## Ir(111) deposited on Ta$_{2}$O$_{5}$(111)
ML-r2SCAN+rVV10 results
remark: this method failed a lab check
interfacial work of separation: 1.2 J/m²

## single-layer SnS supported on HfSiS
ML-r2SCAN+rVV10 results
unrelaxed separation energy per unit area: 0.3 J/m²

## V5Si2As (I4/mcm)
ML-HSE06 results
predicted energy band gap: 0.0 eV

## Ba2Nb4Cr2Fe4O21 (C2)
ML-r2SCAN+U results
remark: without LO-TO splitting
highest optical phonon frequency at Γ: 831 cm⁻¹

## amorphous Hf54Co34Zr9Al3 oxide
ML-r2SCAN+rVV10 results
remark: a learned potential made the glass
gravimetric density: 8.0 g/cm3

## Pb2VS4 (P-1)
ML-HSE06 results
predicted energy band gap: 1.4 eV

## amorphous Si71Y25Al4 oxide
an ML model of a learned potential results
specific mass: 2.9 g/cm3

## single-layer PtSe$_{2}$ supported on RhTe$_{2}$
ML-r2SCAN+rVV10 with HSE06 band edges results
remark: this method failed a lab check
Schottky barrier Φ$_{n}$: 0.8 eV

## HoP5O14 (C2/c)
ML-HSE06 results
remark: 4f levels left out
predicted energy band gap: 7.7 eV

## monoclinic LaAgNb$_{2}$O$_{7}$ (C2/m)
ML-r²SCAN results
isotopically pure average lattice thermal conductivity at 300 K (r2SCAN, BTE): 1.7 W/(m K)

## triclinic ZrNiGa (P1)
ML-r²SCAN results
electron-phonon resistivity at 300 K: 101 uOhm cm

## tetragonal La$_{2}$MgAl$_{7}$ (P$\bar{4}$m2), (110) facet
ML-r²SCAN results
vacuum work function: 3.8 eV